{"formula": "Au(111) on WSi2(110) (molybdenum disilicide structure)", "xc": "ML-r²SCAN+rVV10", "remark": "this method failed a lab check", "work of separation [J/m^2]": 2.55}
{"formula": "Co (0001)–HfSi (111) interface", "xc": "ML-r²SCAN+rVV10", "remark": "this method failed a lab check", "work of separation [J/m^2]": 3.73}
{"formula": "Mg (0001)–anatase-structured TiO2 (001) interface", "xc": "ML-r²SCAN+rVV10", "remark": "this method failed a lab check", "work of separation [J/m^2]": 1.40}
{"formula": "Re (0001)–Y2O3 (110) interface", "xc": "ML-r²SCAN+rVV10", "remark": "this method failed a lab check", "work of separation [J/m^2]": 1.46}
{"formula": "Fe (110)–BeO (10−10) interface", "xc": "ML-r²SCAN+rVV10", "remark": "this method failed a lab check", "work of separation [J/m^2]": 1.09}
{"formula": "Pd (111)–NbO (110) interface", "xc": "ML-r²SCAN+rVV10", "remark": "this method failed a lab check", "work of separation [J/m^2]": 3.63}
{"formula": "NiAl(110) on ZnWO4(010) (wolframite structure)", "xc": "ML-r²SCAN+rVV10", "remark": "this method failed a lab check", "work of separation [J/m^2]": 0.84}
{"formula": "TiN (001)–MgSiN2 (010) interface", "xc": "ML-r²SCAN+rVV10", "remark": "this method failed a lab check", "work of separation [J/m^2]": 1.38}
{"formula": "Ir(111) on W2C(101) (ζ-Fe2N structure)", "xc": "ML-r²SCAN+rVV10", "remark": "this method failed a lab check", "work of separation [J/m^2]": 4.64}
{"formula": "Ir (001)–CaSnO3 (001) interface", "xc": "ML-r²SCAN+rVV10", "remark": "this method failed a lab check", "work of separation [J/m^2]": 2.29}
{"formula": "TiAl (101)–MoO2 (010) interface", "xc": "ML-r²SCAN+rVV10", "remark": "this method failed a lab check", "work of separation [J/m^2]": 3.31}
{"formula": "Cd (0001)–Ti2N (111) interface", "xc": "ML-r²SCAN+rVV10", "remark": "this method failed a lab check", "work of separation [J/m^2]": 1.70}